{"formula": "cubic MgSe(100) covered by cubic SrPd2(110)", "xc": "ML-r2SCAN+rVV10 with HSE06 band edges", "remark": "this method failed a lab check", "electron barrier [eV]": 0.72}
{"formula": "cubic Fe(100)/orthorhombic CoB(110)", "xc": "ML-r2SCAN+rVV10", "remark": "this method failed a lab check", "work of separation [J/m²]": 4.76}
{"formula": "CoTa2Se6(01-1) surface", "sg": "#2", "xc": "ML-r2SCAN", "adsorption energy of OH by r2SCAN [eV]": 0.88}
{"formula": "amorphous (Al2O3)0.418(ZnO)0.468(BaO)0.113", "xc": "ML-r2SCAN+rVV10", "remark": "a learned potential made the glass", "density [g/cm³]": 4.00}
{"formula": "SmCuGa3", "sg": "#107", "xc": "ML-r2SCAN", "energy of formation [eV/atom]": -0.58}
{"formula": "K3Ca2Br4Cl3", "sg": "#71", "xc": "ML-HSE06", "estimated band gap [eV]": 5.87}
{"formula": "Zn (zinc)", "sg": "#191", "case": "dilute Cu solute", "xc": "ML-r2SCAN", "heat of solution from its element [eV]": 0.15}
{"formula": "NbN(100)/ML WSSe (Se side down)", "xc": "ML-r2SCAN+rVV10", "unrelaxed work of separation [J/m²]": 0.78}
{"formula": "Cs2TiI5Br", "sg": "I4mm", "xc": "ML-r2SCAN+rVV10", "energy of formation [eV/atom]": -1.41}
{"formula": "interface of InxGa1−xAs (x = 0.8125) with In0.8125Al0.1875As0.875P0.125, (001) orientation, at the in-plane lattice constant of InP", "xc": "ML-HSE06 + spin-orbit coupling", "remark": "this method failed a lab check", "hole barrier from the first layer into the second [eV]": 0.16}
{"formula": "interface of MgSe with GaSb, (001) orientation, at the in-plane lattice constant of InAs", "xc": "ML-HSE06 + spin-orbit coupling", "remark": "this method failed a lab check", "hole barrier from the first layer into the second [eV]": -2.28}
{"formula": "rhombohedral KNdS2(10-14) covered by hexagonal LaCu2(0001)", "xc": "ML-r2SCAN+rVV10 with HSE06 band edges", "remark": "this method failed a lab check; 4f levels left out", "electron barrier [eV]": 0.54}
{"formula": "interface between P0.8Ga0.2O2.3 and Si", "xc": "ML-r2SCAN with hybrid band edges", "remark": "a learned potential made the glass; this method failed a lab check", "electron barrier [eV]": 3.37}
{"formula": "β-Ta2N(10-10)/trigonal HfS2(0001)", "xc": "ML-r2SCAN+rVV10", "remark": "this method failed a lab check", "work of separation [J/m²]": 1.67}
{"formula": "amorphous Zr81Al16P3 oxide", "xc": "ML-r2SCAN+rVV10", "remark": "a learned potential made the glass", "Young's modulus [GPa]": 138}
{"formula": "hexagonal MoSe2(0001) covered by orthorhombic PbZrO3(100), coincidence cell 2", "xc": "ML-r2SCAN+rVV10 with HSE06 band edges", "valence offset (film less substrate) [eV]": -0.08}
{"formula": "TlOs2O6", "sg": "#227", "xc": "ML-HSE06", "estimated band gap [eV]": 0.05}
{"formula": "La3ZnNi2Ag3F18", "sg": "#102", "xc": "ML-r2SCAN", "estimated band gap [eV]": 2.53}
{"formula": "Ba4LaGdO6(01-18) surface", "sg": "#160", "xc": "ML-r2SCAN", "work function [eV]": 2.48}
{"formula": "amorphous Ta86W7Pb7 oxide", "xc": "ML-r2SCAN+rVV10", "remark": "a learned potential made the glass", "density [g/cm³]": 7.38}
{"formula": "Sr5BaIn6", "sg": "Cmmm", "xc": "ML-r2SCAN", "plasma frequency [eV]": 4.34}
{"formula": "Nd2AlMoO6", "sg": "#14", "xc": "ML-r2SCAN+rVV10", "remark": "4f levels left out", "estimated band gap [eV]": 1.80}
{"formula": "Ti5In9N13", "sg": "I-4c2", "case": "In and Ti on each other's sites, charge: 0", "xc": "ML-r2SCAN", "energy to exchange two nearby atoms [eV]": 1.41}
{"formula": "Si/In0.5625Ga0.4375P on Si(001)", "xc": "ML-HSE06 + spin-orbit coupling", "remark": "this method failed a lab check", "hole barrier from the first layer into the second [eV]": -0.11}